Cu2O(111) (Pn-3m) grown on Cu2HgGeS4(110) (I-42m) | ML-r²SCAN+rVV10 (remark: this method failed a lab check) | interface separation energy: 1.2 J/m²
Ag (space group Fm-3m), dilute Ir solute | ML-r2SCAN meta-GGA | impurity solution energy relative to its pure element: 1.6 eV
TlLuTe2 (space group R-3m, #166), Te-site I | ML-HSE06 hybrid DFT (remark: further charges may be stable) | (+/0) donor level above the valence band: 0.9 eV
Ba12NbPN2 (space group R-3, #148) | ML-GGA-PBEsol | modulus of rigidity (G): 5 GPa
TmMnSe2 (space group P3m1, #156) | ML-r²SCANh | static ε_r: 13
Pr0.9Ga0.1O1.5/4H-SiC interface | ML-r²SCAN with hybrid band edges (remark: a learned potential made the glass; this method failed a lab check; 4f levels left out) | electron injection barrier: -0.1 eV
glassy Ge30As23Te47 (at.%) | ML-r²SCAN+rVV10 (remark: a learned potential made the glass) | formation energy relative to the pure elements: 0.1 eV per atom
Co2FeAl(100) (Fm-3m) grown on Co(100) (Fm-3m) | ML-r²SCAN+rVV10 (remark: this method failed a lab check) | interface separation energy: 5.4 J/m²